Please note that all values here are machine-learned estimates of the indicated method's results, not actual calculations or measurements. Some random noise has been added.

Based on ML-r²SCAN, the work of adhesion (energy per area to part the interface into relaxed surfaces, leaving the impurity where the energy is lower) for an interface holding 10.3 chlorine atoms per square nanometre between Ru(0001) and Zr-terminated ZrB2(0001) (remark: not checked against measurements) is estimated at 0.1 J/m^2.
If ML-r²SCAN is used for the In(101)/N-terminated tungsten carbide-structured TaN(0001) stack with carbon at 3.0 atoms per nm² between the layers (remark: not checked against measurements), the resulting relaxed work of adhesion is about 1.8 J/m^2.
The predicted relaxed adhesion energy (work per area to split the interface, minimized over which surface keeps the impurity) for the Cu(111)/B-terminated TaB2(0001) interface after the addition of titanium at a dose of 1.1e15 cm^-2 (remark: not checked against measurements), using ML-r²SCAN, is 3.6 J/m^2.
Estimated relaxed work of separation for V-terminated VB2(0001) coated with Ir(111), with hydrogen at a coverage of 1/3 ML at the boundary (remark: not checked against measurements) (ML-r²SCAN): 4.37 J/m^2.
For Ag(001) on Pd2Si(11-21) with titanium at a coverage of 0.40 ML where the two meet (remark: not checked against measurements), the relaxed separation work (lower of the values for leaving the impurity on the film or on the substrate) at the ML-r²SCAN level of theory is 2.3 J/m^2.
System: B-terminated HfB2(0001) coated with Bi(0001), with 1.71 ML of manganese at the boundary (remark: not checked against measurements); functional: ML-r²SCAN; relaxed separation work: about 1.4 J/m^2.
ML-r²SCAN+rVV10 interfacial work of separation for MgO(001) coated with Nb(110), with 5.7 hydrogen atoms per square nanometre at the boundary (remark: this method failed a lab check: a work of adhesion's change between two substrates): 0.8 J/m^2.
The ML-r²SCAN functional places the interfacial work of separation (both surfaces relaxed, impurity retained by the one that binds it more strongly) for an interface holding 10.5 chlorine atoms per square nanometre between Ag(111) and α-cristobalite-structured SiO2(111) (remark: not checked against measurements) at 0.0 J/m^2.
The ML-r²SCAN+rVV10 functional places the relaxed work of separation (impurity left on the energetically preferred surface) for an interface holding 0.83 ML of hydrogen between W(110) and NbB(010) (remark: this method has passed no lab check, and failed one on pairs that react) at about 4.07 J/m^2.
Applied to the Ag(001)/Mo2N(001) stack with a sheet density of 1.2e15 fluorine atoms per cm² between the layers (remark: this method has passed no lab check, and failed one on pairs that react), ML-r²SCAN+rVV10 gives the work of separation (relaxed, with the impurity staying on whichever surface gives the lower energy) as about 1.51 J/m^2.
For a layer of Sb(0001) on a substrate of corundum-structured Al2O3(0001) with aluminum at a dose of 5.8e14 cm^-2 sandwiched between them (remark: not checked against measurements), the ML-r²SCAN interfacial work of separation is 1.0 J/m^2.
Evaluating the separation energy per unit area (after relaxation, impurity kept on the side that minimizes the energy) for a film of Cu(111) on MoSi-terminated Mo3Si(001) with hydrogen at an areal density of 6.3 nm^-2 at the interface (remark: this method has passed no lab check, and failed one on pairs that react) with ML-r²SCAN+rVV10 gives about 2.72 J/m^2.
The work of separation after relaxation for the Be(0001)-on-NiSi2(110) interface carrying an amount of chlorine equivalent to 1/4 ML (remark: not checked against measurements), according to ML-r²SCAN, is 0.0 J/m^2.
